Rough figures, taken from calculations and perturbed at random.

Note that the approximate r²SCAN intergranular segregation free energy for a solid solution of fluorine in platinum at a temperature of 600 K is -0.31 eV.
In the case of the B-on-Ge substitutional defect with 5 Ti and 2 Ge neighbours in the amorphous Ti0.50(Si,Ge)0.50 overlayer on Si0.5Ge0.5 (contact sample 3, site 3), the energy change on segregation from the bulk from approximate r2SCAN (Ansatz, on VASP's structure) is 0.2 eV.
Q: What is the approximate r²SCAN migration barrier within the (0 0 1) plane for W_{i} migration in hexagonal La2O3 (P-3m1, net charge +6)? A: 1.31 eV.
Method: approximate r²SCAN; property: transfer energy from bulk Si to bulk Ge; structure: F as an interstitial at the interface of Ge on Si(110) (1.59×10¹⁴ per cm²); value: about -0.03 eV.
Here the metastable (−/2−) CTL below the CBM for Al on Zr's site next to interstitial H in HfZrO4 (Pc, an ordered alloy) is given by approximate HSE as about 2.1 eV.
At the approximate HSE level, the E_mig along [0 0 1] for W migration by the interstitial mechanism in HfSiO4 (I41/amd, zircon-type, charge +2, unpaired electrons: 2) is 1.19 eV.
Density functional theory with approximate r2SCAN (Ansatz, on VASP's structure) puts the change in electron Schottky barrier height for the Se dopant occupying Si site 3 in plane 2 of an amorphous Ti0.50Si0.50 contact to Si (3 Ti and 3 Si nearest neighbors, sample 11) at about 0.01 eV.
The value we adopt for the approximate r²SCAN Eb ((C_{N}-O_{i})^{×} from C_{N}^{×} + O_{i}^{×}, isolated defects minus complex) of C on N's site next to interstitial O in β-Si3N4 (P63/m) is 1.25 eV.
Estimated migration barrier for 3D diffusion for F migration by the interstitial mechanism in BN (F-43m, zinc-blende, charge -1) (remark: r2SCAN's barrier changed by -0.42 eV from the smaller supercell to the larger, so it may not be converged in the cell's size) (approximate HSE): about 1.07 eV.
For reference, the approximate PBE0 (−/2−) CTL above the VBM for C on O's site next to Sr on Zr's site in monoclinic ZrO2 (P21/c) is 4.42 eV.
With approximate PBE0, the (−/2−) CTL above the VBM for the Zn-vacancy pair (ZnAl–VO) in α-Al2O3 (R-3c) (remark: at or just beyond a band edge in HSE06) is 8.7 eV.
Modelling the C-O pair (C_{Si}–O_{i}) in zinc blende SiGe (ordered alloy) (remark: C_Si–O_i(0) can rearrange into a lower defect; C_Si(0) can rearrange into a lower defect) with approximate HSE, one finds that the Eb (Fermi energy at the conduction band edge, isolated defects minus complex) is about 0.59 eV.
The approximate HSE number for the E(solute in Si) − E(solute in Si0.75Ge0.25) of Sb substituting for Ge or Si at the Si/Si0.75Ge0.25(001) interface (incorporated dose: 1.66x10^14 at/cm2) (remark: the alloy is an ordered stand-in) is -0.08 eV.
